Approximate values: calculated results with some random noise added.

For a MgBr2/SnSe2 van der Waals heterostructure (remark: this method failed a lab check: barrier for holes), the approximate r²SCAN+rVV10 with HSE06 band edges valence band step from MgBr2 to SnSe2 is 1.23 eV.
For sample 4 of the Si/amorphous Ti0.50Si0.50 junction with Si replaced by P at site 1 of the film (neighbour shell of 1 Ti and 3 Si), approximate HSE06 + spin-orbit coupling gives the electron SBH shift as 0.15 eV.
Turning to Y in Cu at 450 K, the approximate DFT-r2SCAN grain boundary segregation energy for the lowest-energy site amounts to -1.5 eV.
Property: Ec − ε(+6/+5); system: F on O's site next to N on O's site in monoclinic HfO2 (P21/c) (remark: F_O–N_O(+6) may not be converged); approximate DFT-HSE06 value: about 4.8 eV.
If you need the ε(-3/-5) − Ev for tantalum on the hafnium site adjacent to hydrogen in an interstitial position in ordered Hf0.5Zr0.5O2 (#7, ordered alloy) (remark: some electrons of Ta_Hf–H_i(-3) may be the host's own; some electrons of Ta_Hf–H_i(-5) may be the host's own; Ta_Hf–H_i(-5) may not be converged), approximate DFT-HSE06 gives 5.54 eV.
For Y on Ca's site next to Y on Ca's site in CaF2 (Fm-3m) (remark: the host may rearrange around Y_Ca–Y_Ca(0)), the approximate DFT-HSE06 binding energy Eb (positive if bound) for neutral defects is about 1.2 eV.
Approximate DFT-r2SCAN | Fe substituting for Al or Ga at the Al0.25Ga0.75N/GaN(0001) interface (2.85 x 10^14 cm^-2) | band offset shift (Al0.25Ga0.75N − GaN) | about 0.02 eV
We report the approximate DFT-HSE06 partitioning energy (bulk Al0.5Ga0.5As minus bulk GaAs) for Be substituting for Al or Ga at the Al0.5Ga0.5As/GaAs(001) interface (1.56 x 10^14 cm^-2) as about 0.22 eV.
We consider Sc replacing Al, Ga or In at the interface of In0.5Al0.5As grown on (001) In0.5Ga0.5As (1.44 x 10^14 cm^-2), for which the approximate DFT-r2SCAN partitioning energy (bulk In0.5Al0.5As minus bulk In0.5Ga0.5As) is 0.06 eV.
For the migration barrier in the (1 1 0) plane for V_{Ge}-mediated Y_{Ge} diffusion in rutile GeO2 (#136, -5 charge state) (remark: The guest and the vacancy have formal charges of one sign, so they may repel, and be kept together only by the definition), the approximate DFT-r2SCAN value is 2.4 eV.
Q: What is the approximate DFT-r2SCAN upper-bound migration barrier for 3D percolation for diffusion of interstitial oxygen in β-N4Si3 (#176, neutral)? A: about 1.8 eV.
Property: ε(0/-1) − Ev; system: Ca on Al's site next to Mg on Al's site in α-Al2O3 (R-3c); approximate PBE0 value: about 1.9 eV.
